niobium trialuminide/beryllium telluride (110) interface / ML-r²SCAN / interfacial energy 1.4 J/m2
titanium aluminum carbide 312/indium phosphide (100) interface / ML-r²SCAN / interfacial energy -1.0 J/m2
iridium monosilicide/boron arsenide (001) interface / ML-r²SCAN / interfacial energy 1.3 J/m2
ZrNi2Ga on O-terminated diamond(001) / ML-r²SCAN / interfacial energy -3.9 J/m2
Sc5Si3 on F-terminated diamond(111) / ML-r²SCAN / interfacial energy -4.8 J/m2
TaCr2/c-BN(110) interface / ML-r²SCAN / interfacial energy 3.8 J/m2
cobalt/AlGaN2(000-1) interface / ML-r²SCAN / interfacial energy 2.9 J/m2
Au2Ga/AlGaAs2(110) interface / ML-r²SCAN / interfacial energy 0.5 J/m2
V3Pt/N-terminated diamond(110) interface / ML-r²SCAN / interfacial energy 4.6 J/m2
ZrNi2Ga/InAlP2(001) interface / ML-r²SCAN / interfacial energy -0.1 J/m2
vanadium/H-terminated diamond(110) interface / ML-r²SCAN / interfacial energy 1.7 J/m2
Pt2Ge/O-terminated diamond(111) interface / ML-r²SCAN / interfacial energy -2.0 J/m2